Estimates, from a fitted model

Columns: ML-estimated band gap [eV]; ML-estimated T_m [K]; ML-estimated ΔH_f [eV/atom]; ML-estimated thermal conductivity [W/(m K)]
TeSe₂O₉: 3.39 554 -0.73 4.14
CdLi₂SiSe₄: 2.82 1121 -0.97 1.66
RbCu₀.₄Na₀.₆ZrSe₃: 1.17 1196 -1.41 0.74
Al₄GeC₄: 2.25 1840 -0.15 11.4
V₂Cu₂SrO₈: 1.84 1443 -2.15 2.06
FeSbO₃ [P4mm, #99]: 1.93 1382 -1.54 5.3
Cu₂ZnSn₀.₀₅Ge₀.₉₅S₄: 2.08 1301 -0.58 3.43
MnNa₃Cl₅: 4.95 765 -1.92 1.33